| compound | symmetry | functional | magnetic moment [μB/atom] |
|---|---|---|---|
| Ir<sub>2</sub>Ga<sub>3</sub>Ge<sub>2</sub> | P-4m2 | ML-r²SCAN | 0.000 |
| ZnCoTe | P3m1 | ML-r2SCAN+rVV10 | 0.001 |
| ScHf<sub>3</sub>C<sub>3</sub>N | R3m | ML-r²SCAN | 0.000 |
| Ra<sub>2</sub>GeBi<sub>2</sub>Te<sub>7</sub> | P-1 | ML-HSE06+D3 | 0.000 |
| Cu<sub>8</sub>Ga<sub>7</sub>PuO<sub>16</sub> | P1 | ML-r2SCANh | 0.110 |
| LuPaO4 | C2/m | ML-r²SCAN | 0.000 |
| LiSn<sub>2</sub>P<sub>3</sub> | Cmc2<sub>1</sub> | ML-LAK | 0.000 |
| Na<sub>2</sub>Li<sub>2</sub>RuO<sub>4</sub> | I4/m | ML-r2SCAN+rVV10 | 0.000 |